Predictions of a model fitted to DFT

crystal; space group; functional; ΔEf [eV per atom]
Y6ZrO12; R-3; ML-r2SCAN; -3.63
MnIrCuGa; I-4m2; ML-r2SCAN; -0.34
YRhB4; Pbam; ML-r2SCAN; -0.67
FrGa2(N3)N2; Cmc2_1; ML-r2SCAN; -0.15
K3Ba2Ra4Ac3F24; P2_1/c; ML-r2SCAN; -3.92
MnHg3O6; Cmmm; ML-r2SCAN+U; -0.70
Ba3RhBi3; P2_1/m; ML-r2SCAN; -0.83
ordered Ga0.5In1.5Te3; P2_1; ML-r2SCAN+rVV10; -0.41
HfPd4Au2; P1; ML-r2SCAN; -0.53
Rb2IrCl6; Fm-3m; ML-r2SCAN+rVV10; -1.52
NiAgSn6; R-3; ML-r2SCAN; 0.09
Y3AlO3N2; P-6m2; ML-r2SCAN; -2.81
Zr2TiAu; P4/mmm; ML-r2SCAN; -0.30
In7Ga4; P-6m2; ML-r2SCAN; 0.07
Sc3TiS6; C2/m; ML-r2SCAN; -2.04
Cs2LiInAs2; Cmce; ML-r2SCAN; -0.71
Zr7NbO16; Pm-3m; ML-r2SCAN; -3.50
SrBi7Ti6O24; P1; ML-r2SCAN; -2.38
HgMo3Se6; C2/m; ML-r2SCAN+rVV10; -0.61
Li2Ge4S9; P21; ML-r2SCAN; -0.63
TiIr5In4; P4/mmm; ML-r2SCAN; -0.35
In2TeMo6Se2S3; Cm; ML-r2SCAN+rVV10; -0.52
Mg2AlV3Rh3; P31m; ML-r2SCAN; -0.43
LiPmNiSc; F-43m; ML-r2SCAN; -0.10